# ML estimates for real and hypothetical materials

According to ML-LDA, the Y3ZrN4(31-1) surface in No. 12 has a specific surface energy of 1.4 J m⁻². According to ML-r²SCAN with HSE06's shift, amorphous Sn58Al42 oxynitride with 10% N (remark: a learned potential made the glass; this method failed a lab check) has an estimated optical band gap (Tauc) of 2.8 eV. At the ML-HSE06 level, Ga8Sb16Te68S8 glass (remark: a learned potential made the glass) shows an estimated energy gap excluding band tails of 1.2 eV. At the ML-r2SCAN level, LiBiAs2O7 in C2 (temperature: 300) shows a r2SCAN-BTE orientationally averaged lattice thermal conductivity at room temperature in the isotopically pure limit of 1.3 W m-1 K-1. At the ML-r2SCAN level, Sr15Si2Sn7As22 in No. 11 (temperature: 300) shows a r2SCAN-BTE orientationally averaged lattice thermal conductivity at room temperature in the isotopically pure limit of 0.9 W m-1 K-1. According to ML-r²SCAN+rVV10, Cs2SCl6 in No. 225 has a hole mass of 2.8 mₑ. At the ML-r²SCAN+U level, SrMnMoO6 in P312 shows a hole mass of 5 mₑ. At the ML-r2SCAN level, BaAg3Se3 in R-3 shows an estimated band gap of 0.0 eV. According to ML-r²SCAN with HSE06's shift, (Ta2O5)0.8(Nb2O5)0.13(Al2O3)0.07 glass (remark: a learned potential made the glass; this method failed a lab check) has an estimated optical band gap (Tauc) of 4.5 eV. At the ML-r2SCAN level, the V4P3N(10-11) surface in No. 194 shows a specific surface energy of 1.9 J m⁻². According to ML-r²SCAN+rVV10, the Mo(111)–GaS monolayer interface has a Wad (unrelaxed) of 2.6 J m⁻². According to ML-r2SCAN, Mg9Nb60Cu3Sn6Ge2 in No. 119 has an E_f of -0.1 eV atom⁻¹.